Approximate values from a learned model for known or invented materials

We ran ML-r2SCAN+rVV10 with HSE06 band edges on a TaN(10-10) (P-62m) contact to orthorhombic BaTiO₃(010) (remark: this method failed a lab check) and found that its electron barrier is 0.18 eV. We ran ML-r2SCAN+rVV10 with HSE06 band edges on P63/mmc Hf(0001) on Fm-3m NaCl(100) (remark: this method failed a lab check) and found that its electron barrier is 1.39 eV. When a TmIn₃(100) contact to Ba₄Ta₂O₉(0001) is calculated with ML-r2SCAN+rVV10 with HSE06 band edges (remark: this method failed a lab check; 4f levels left out), the electron barrier is 2.11 eV. When a LaPb₃(100) contact to CaHCl(001) is calculated with ML-r2SCAN+rVV10 with HSE06 band edges (remark: this method failed a lab check), the electron barrier is 0.82 eV. We ran ML-r2SCAN+rVV10 with HSE06 band edges on Fm-3m Au(110) on C2/c SrSiO3(100) (remark: this method failed a lab check) and found that its electron barrier is 3.26 eV. When a W₂C(101) contact to SrPo(100) is calculated with ML-r2SCAN+rVV10 with HSE06 band edges (remark: this method failed a lab check), the electron barrier is 0.50 eV. We ran ML-r2SCAN+rVV10 with HSE06 band edges on a Pd₇Se₂(10-1) contact to LaSF(001) (remark: this method failed a lab check) and found that its electron barrier is 0.17 eV. We ran ML-r2SCAN+rVV10 with HSE06 band edges on P-62m Pd2Si(10-10) on P63/m Si3N4(0001) (remark: this method failed a lab check) and found that its electron barrier is 4.41 eV.